Surrogate-model predictions

Crystal, Space group, Case, Theory, Remark, Result
diamond cubic Si, #227, vanadium interstitial defect paired with zinc on a lattice site, estimated HSE06, -, Eb (> 0 is attractive) for Zn_Si⁻¹ + vanadium_i⁺² -> (Zn_Si-vanadium_i)⁺¹ 1.96 eV
rutile TiO2, P42/mnm, interstitial Cr next to interstitial H, ML-predicted HSE06, -, reaction energy gain for Cr_i(+2) + H_i(+1) → Cr_i–H_i(+3) 0.13 eV
β-Ga2O3, C2/m, single C interstitial and the In_Ga substitutional defect on neighbouring sites, ML-estimated HSE06, -, binding energy (positive if they attract) (In_Ga(0) + C_i(0) → In_Ga–C_i(0)) 0.12 eV
wurtzite AlN, P63mc, Ge substituting for Al directly beside Fe on the Al sublattice, ML-HSE06, shallow levels aren't counted, E(+1/0) − E_VBM 2.77 eV
wurtzite GaN, -, interstitial Na next to interstitial O, ML-estimated HSE06, -, pair binding energy at total charge +1 0.51 eV
zinc-blende GaP, -, first-neighbour pair formed by the Sc-on-Ga substitution and substitutional O on the P site, ML-predicted HSE06, -, binding energy (positive if they attract) (Fermi level at the conduction band's bottom) 0.88 eV
ZrO2, -, "interstitially diffusing Cr in charge state +1, monoclinic", surrogate r2SCAN, -, migration energy 2.61 eV
α-SnO, -, complex of a fluorine atom occupying an oxygen site and substitutional lutetium on the tin sublattice, ML-predicted HSE06, -, defect-pair binding energy for F_O(+1) + Lu_Sn(-1) → F_O–Lu_Sn(0) 0.4 eV